These calculated values have been blurred a little, so none is exact.

The approximate HSE06 + spin-orbit coupling prediction for the dopant segregation energy referenced to the bulk of substitutional S on Si site 9 (6 Ti and 3 Si neighbors) in the film of the amorphous Ti0.50Si0.50/Si contact (sample 1) is about -2.59 eV.
This section concerns substitutional As on Si site 4 of plane 4, with 4 Si nearest neighbors, in sample 15 of an amorphous Ti0.50Si0.50 contact to Si, whose dopant segregation energy referenced to the bulk in approximate r²SCAN (Ansatz, on VASP's structure) is about -0.56 eV.
Within the approximate r²SCAN (Ansatz, unrelaxed, k points: 3) approximation, the dopant segregation energy referenced to the bulk for the aluminum dopant replacing silicon at site 3 of atomic plane 4 (coordinated by 4 Si) at the interface between silicon and amorphous Ti0.50Si0.50, wide sample 3 takes the value -1.0 eV.
Modelling a substitutional gallium impurity at the a-Ti0.50(Si,Ge)0.50-on-Si0.5Ge0.5 contact (sample 3, atomic plane 2, Si site 2, first shell of 2 Ge and 2 Si) with approximate r²SCAN (VASP, unrelaxed, k points: 2), one finds that the dopant segregation energy referenced to the bulk is about -0.67 eV.
The approximate HSE06 (VASP, unrelaxed, k points: 2, spin orbit: False) prediction for the dopant segregation energy referenced to the bulk of substitutional In on Si site 1 of plane 3, with 4 Si nearest neighbors, in sample 11 of an amorphous Ti0.50Si0.50 contact to Si is about -0.8 eV.
Modelling Se for Si in the film (site 14, with 5 Ti and 3 Si as neighbours) at a contact of amorphous Ti0.50Si0.50 on Si, wide sample 5 with approximate r²SCAN (VASP, relaxed), one finds that the dopant segregation energy referenced to the bulk is -1.5 eV.
At the approximate r²SCAN (VASP, relaxed) level, the dopant segregation energy referenced to the bulk for Ga for Ge in plane 5 (site 3, with 1 Ge and 3 Si as neighbours) at a contact of amorphous Ti0.33(Si,Ge)0.67 on Si0.5Ge0.5, sample 4 is -0.10 eV.
The table lists the approximate r²SCAN (Ansatz, on VASP's structure, k points: 4, spin orbit: False) dopant segregation energy referenced to the bulk for substitutional P on Si site 4 of plane 2, with 4 Si nearest neighbors, in sample 2 of an amorphous Pt0.50Si0.50 contact to Si as -0.73 eV.
Approximate HSE06 + spin-orbit coupling | substitutional Se on the Si site (site 4, 4 Ti and 2 Ge neighbors) in the amorphous Ti0.50(Si,Ge)0.50 contact film on Si0.5Ge0.5 (sample 14) | dopant segregation energy referenced to the bulk | about -2.27 eV
